trigonal SrMg2Sb2(0001) deposited on cubic Si(110) by ML-r2SCAN+rVV10 with HSE06 band edges → valence offset (film less substrate) -0.04 eV
F-43m BP(100) on I-42m NiSi3P4(101), fit 3 by ML-r2SCAN+rVV10 with HSE06 band edges → valence offset (film less substrate) -0.43 eV
cubic NaF(100) deposited on pyroxene-type BiGaO3(001) by ML-r2SCAN+rVV10 with HSE06 band edges → valence offset (film less substrate) -2.52 eV
tetragonal AgAlSe2(101) deposited on tetragonal CuGaSe2(110) by ML-r2SCAN+rVV10 with HSE06 band edges → valence offset (film less substrate) -0.61 eV